Estimates for ideal, clean interfaces

With ML-estimated r2SCAN+rVV10, we obtain for Pnma LaGaO3(100) on Fm-3m KCl(110) a work of separation per unit area of 0.52 J/m^2.

Calculations on an iridium(111)/C49-type titanium disilicide (111) stack with ML-estimated r2SCAN+rVV10 (remark: this method has passed no lab check, and failed one on pairs that react) yield an interface separation energy of 4.2 J/m^2.

Calculations on Fd-3m Bi2Ru2O7(111) on Fm-3m HfO2(111) with ML-estimated r2SCAN+rVV10 (remark: this method failed a lab check: work of separation) yield a work of separation per unit area of 2.1 J/m^2.

Calculations on Pm-3n V3Ge(110) on F-43m BAs(110) with ML-estimated r2SCAN+rVV10 (remark: this method failed a lab check: work of separation) yield a work of separation per unit area of 4.24 J/m^2.

Calculations on the cubic rhodium(100)/monoclinic gallium oxide (100) interface with ML-estimated r2SCAN+rVV10 (remark: this method failed a lab check: work of separation) yield a work of separation per unit area of 1.19 J/m^2.

With ML-estimated r2SCAN+rVV10, we obtain for the cubic beryllium sulfide (110)/rhombohedral boron(11-20) interface a work of separation per unit area of 1.57 J/m^2.

With ML-estimated r2SCAN+rVV10, we obtain for the cubic dirhodium phosphide (110)/hexagonal cobalt(0001) interface a work of separation per unit area of 3.44 J/m^2.

With ML-estimated r2SCAN+rVV10, we obtain for the cubic ZrMo2(110)/cubic LaRu2(100) interface a work of separation per unit area of 4.55 J/m^2.

With ML-estimated r2SCAN+rVV10, we obtain for Im-3m Ta(110) on Immm LiC(101) (remark: this method failed a lab check: work of separation) a work of separation per unit area of 3.11 J/m^2.

With ML-estimated r2SCAN+rVV10, we obtain for the hexagonal scandium diboride (11-20)/rhombohedral Ti5Al2C3(0001) interface a work of separation per unit area of 4.23 J/m^2.

With ML-estimated r2SCAN+rVV10, we obtain for the hexagonal vanadium aluminum carbide (0001)/cubic potassium telluride (111) interface (remark: this method failed a lab check: work of separation) a work of separation per unit area of 1.03 J/m^2.

Calculations on Fd-3m YNi2(100) on Pm-3m YbPd(110) with ML-estimated r2SCAN+rVV10 yield a work of separation per unit area of 2.44 J/m^2.